Estimated by a model fitted to DFT

1. VB2(10-12) (P6/mmm)/CdSnAs2(100) (I-42d) interface: ML-r2SCAN+rVV10 (remark: this method failed a lab check: work of separation) interfacial work of separation 2 J/m2
2. Co2B(110) (I4/mcm)/YSi2(10-11) (P6/mmm) interface: ML-r2SCAN+rVV10 interfacial work of separation 4 J/m2
3. Cu3Al(100) (Pmmn)/Ti3InN(111) (Pm-3m) interface: ML-r2SCAN+rVV10 interfacial work of separation 3.2 J/m2
4. WSi2(110) (I4/mmm)/InSe(0001) (P-6m2) interface: ML-r2SCAN+rVV10 (remark: this method failed a lab check: work of separation) interfacial work of separation 0.7 J/m2
5. Pm-3m Cu3Au(111) on P63/mmc Re(10-10): ML-r2SCAN+rVV10 interfacial work of separation 4.2 J/m2
6. NiSi3P4(100) (I-42m)/HfO2(010) (Pbca) interface: ML-r2SCAN+rVV10 interfacial work of separation 1.3 J/m2
7. Ir(001) on LaB6(111) (calcium hexaboride structure): ML-r2SCAN+rVV10 (remark: this method has passed no lab check, and failed one on pairs that react) interfacial work of separation 3.6 J/m2
8. TiSe(10-10) (P6_3/mmc)/V2C(110) (Pbcn) interface: ML-r2SCAN+rVV10 interfacial work of separation 3.1 J/m2
9. LiZn(111) (Fd-3m)/ZnP2(001) (P4_32_12) interface: ML-r2SCAN+rVV10 (remark: this method failed a lab check: work of separation) interfacial work of separation 1.2 J/m2
10. WN(10-10) (P-6m2)/Pr2O2Te(101) (I4/mmm) interface: ML-r2SCAN+rVV10 (remark: this method failed a lab check: work of separation) interfacial work of separation 0.9 J/m2
11. BaNbO3(110) (Pm-3m)/ScPd3(100) (Pm-3m) interface: ML-r2SCAN+rVV10 interfacial work of separation 1.7 J/m2
12. Ti2GaN(0001) (P6_3/mmc)/Li(100) (Im-3m) interface: ML-r2SCAN+rVV10 interfacial work of separation 2 J/m2
13. Ni3N(10-11) (P6_322)/Na2O(111) (Fm-3m) interface: ML-r2SCAN+rVV10 (remark: this method failed a lab check: work of separation) interfacial work of separation 1.2 J/m2
14. P63/mmc Li3As(10-10) on R-3m Bi2Te3(0001): ML-r2SCAN+rVV10 interfacial work of separation 0.4 J/m2
15. Be(0001) on MgTiO3(0001) (ilmenite structure): ML-r2SCAN+rVV10 (remark: this method failed a lab check: a work of adhesion's change between two substrates) interfacial work of separation 0.6 J/m2
16. Cmcm Hf3AlN(010) on I41md NbAs(001): ML-r2SCAN+rVV10 interfacial work of separation 4.6 J/m2
17. LaH2(110) (Fm-3m)/NiB(110) (Cmcm) interface: ML-r2SCAN+rVV10 interfacial work of separation 2.8 J/m2
18. Y2BiO2(001) (I4/mmm)/HfTe3(001) (P2_1/m) interface: ML-r2SCAN+rVV10 interfacial work of separation 2.2 J/m2
19. Au(110) (Fm-3m)/HgIn(01-12) (R-3m) interface: ML-r2SCAN+rVV10 interfacial work of separation 2 J/m2
20. Pa-3 ZnSe2(110) on R3m RbIO3(11-20): ML-r2SCAN+rVV10 interfacial work of separation 0.7 J/m2
21. TbMg(111) (Pm-3m)/YB2(10-11) (P6/mmm) interface: ML-r2SCAN+rVV10 interfacial work of separation 2.2 J/m2
22. CuAlO2(01-12) (R-3m)/LiH(100) (Fm-3m) interface: ML-r2SCAN+rVV10 interfacial work of separation 0.9 J/m2
23. Cu2GeTe3(010) (Imm2)/Te(10-10) (P3_121) interface: ML-r2SCAN+rVV10 (remark: this method failed a lab check: work of separation) interfacial work of separation 0.5 J/m2
24. Ni(111)/ZrSi2(001): ML-r2SCAN+rVV10 (remark: this method has passed no lab check, and failed one on pairs that react) interfacial work of separation 4 J/m2
25. Cmcm Y3Ge4(001) on P2/c ScTaO4(110): ML-r2SCAN+rVV10 (remark: this method failed a lab check: work of separation) interfacial work of separation 1.4 J/m2
26. Cu2CdSiTe4(001) (I-42m)/In4Se3(010) (Pnnm) interface: ML-r2SCAN+rVV10 interfacial work of separation 0.2 J/m2
27. TiAl(101)/YPO4(100): ML-r2SCAN+rVV10 (remark: this method failed a lab check: a work of adhesion's change between two substrates) interfacial work of separation 1 J/m2
28. Cu(001)/diamond-structured C(110): ML-r2SCAN+rVV10 (remark: this method failed its lab check) interfacial work of separation 3.3 J/m2
29. Fm-3m Pt(100) on Pca21 CoAsS(010): ML-r2SCAN+rVV10 (remark: this method failed a lab check: work of separation) interfacial work of separation 2.7 J/m2
30. SrPd5(0001) (P6/mmm)/Co2AlSi2(11-20) (P-3m1) interface: ML-r2SCAN+rVV10 interfacial work of separation 3.7 J/m2
31. Ru(0001)/NiSi2(111): ML-r2SCAN+rVV10 (remark: this method has passed no lab check, and failed one on pairs that react) interfacial work of separation 4.4 J/m2
32. Pt(001)/LaInO3(001): ML-r2SCAN+rVV10 (remark: this method failed a lab check: a work of adhesion's change between two substrates) interfacial work of separation 1.8 J/m2